Estimates from a network trained on simulations for possibly hypothetical materials (not calculations)

Calculations on the BiOCl(001)/Ga2AsP(100) [zincblende (110)] heterojunction with ML-r2SCAN+rVV10 with HSE06 band edges yield a VBO (BiOCl − Ga2AsP) of -3.1 eV. With ML-r2SCAN+rVV10 with HSE06 band edges, we obtain for the NaMgF3(001)/SiB3(110) heterojunction a VBO (NaMgF3 − SiB3) of -6.2 eV. With ML-r2SCAN+rVV10 with HSE06 band edges, we obtain for the Ba3P4(010)/hexagonal Si3N4(10-10) heterojunction a VBO (Ba3P4 − Si3N4) of 1.9 eV. With ML-r2SCAN+rVV10 with HSE06 band edges, we obtain for Fm-3m SrCl2(110) on Pm-3m Ca3BiN(110) a VBO (SrCl2 − Ca3BiN) of -5.5 eV.